Predictions of a model fitted to DFT.

Rb2Na4Si6Pt3O21 (Cmc21) (temperature: 300) was studied in ML-r²SCAN, where its isotopically pure average lattice thermal conductivity at 300 K (r2SCAN, BTE) equals 2.1 W/(m K).

the GaAs$_{0.5625}$Sb$_{0.4375}$/Hg$_{0.375}$Mg$_{0.625}$S$_{0.625}$Se$_{0.375}$ heterojunction, (110) orientation, at the in-plane lattice constant of InP was studied in ML-HSE06 + SOC (remark: this method failed a lab check), where its conduction-band edge of Hg$_{0.375}$Mg$_{0.625}$S$_{0.625}$Se$_{0.375}$ above that of GaAs$_{0.5625}$Sb$_{0.4375}$ equals -0.3 eV.

CaLa2Cu (P4mm) was studied in ML-r²SCAN, where its E$_f$ equals 0.0 eV per atom.

A W substitutional on Nb (WNb) in ferroelectric strontium bismuth niobium oxide was studied in ML-HSE06 (remark: further charges may be stable), where its (−/0) CTL above the VBM equals 3.6 eV.

Within ML-HSE06, a (201) slab of Zn$_3$Te$_2$S (Cc, No. 9) (from the bulk band edges) is found to have a VBM depth below vacuum of 5.8 eV.

Within ML-r²SCAN, Ba$_2$ScInTe$_5$ (C2/m, No. 12) is found to have an ε(0) of 17.

K2PtCl6(111) on a RuGa2(001) substrate was studied in ML-r2SCAN+rVV10 with HSE06 band edges, where its valence-band edge of K$_2$PtCl$_6$ above that of RuGa$_2$ equals -2.4 eV.

Ta on Tm's site in TmCuO2 (P63/mmc) was studied in an ML model of the study of a defect (r2SCAN, against HSE06's band edges, with one trapped carrier's self-interaction removed) (remark: further charges may be stable), where its energy of formation of the defect with the Fermi energy at the gap centre, in the growth limit that favours it equals 3.7 eV.